Approximate values: calculated results with some random noise added.

Next is a vacancy of O next to interstitial H in HfSiO4 (I41/amd), where approximate hybrid DFT (HSE06) puts the binding energy (positive if they attract) (between neutral defects) at 1.7 eV.
Turning to β-In0.25Ga1.75O3/β-Al0.25In0.25Ga1.5O3 on β-Ga2O3(−201), the approximate dielectric-dependent hybrid with spin–orbit coupling electron barrier from the first layer into the second amounts to about 0.2 eV.
Result for Cl substituting for O paired with N substituting for O (ClO–NO) in cuprite Cu2O (remark: Cl_O–N_O can rearrange into a lower defect), approximate hybrid DFT (HSE06) level, binding energy (positive if they attract) (Fermi level at the valence band's top): about 0.84 eV.
For diffusion of interstitial Li in ordered ferroelectric Hf0.5Zr0.5O2 (q = +1), we find the approximate DFT (r2SCAN) upper bound on the migration barrier (in all three dimensions) to be 2.8 eV.
The approximate r2SCAN with HSE06 band edges data give the electron barrier for TiAl3 on AlN(0001) (remark: this method failed its lab check) as about 3.3 eV.
For a system consisting of diffusion of interstitial Ca in ordered ferroelectric Hf0.5Zr0.5O2 (q = +2) (remark: r2SCAN's barrier changed by +0.34 eV from the smaller supercell to the larger, so it may not be converged in the cell's size), the approximate DFT (r2SCAN) upper bound on the migration barrier (within the (0 1 0) plane) is 2.18 eV.
The approximate DFT (r2SCAN) data give the segregation energy (from the interior of In0.5Al0.5As) for Mn substituting for Al, Ga or In at the In0.5Al0.5As/In0.5Ga0.5As(001) interface (1.44×10¹⁴/cm²) as -0.09 eV.
Based on approximate r2SCAN+rVV10 with HSE06 band edges, the hole barrier from the lower sheet into the upper for a bilayer with SnO on top of WSTe (remark: this method failed a lab check: barrier for holes) is estimated at about 1.8 eV.
For the vacancy formation energy of vacancy-mediated vanadium diffusion on the Cu sublattice in fcc Cu, approximate DFT (r2SCAN) yields about 1.26 eV.
For a bilayer with MoTeSe on top of Mo0.25W0.75Se2, the electron barrier from the lower sheet into the upper expected from approximate r2SCAN+rVV10 with HSE06 band edges is -0.94 eV.
We consider F substituting for O paired with an interstitial H atom (F(O)–H(i)) in B4 ZnO, for which the approximate hybrid DFT (HSE06) binding energy (positive if they attract) (between neutral defects) is -1.0 eV.
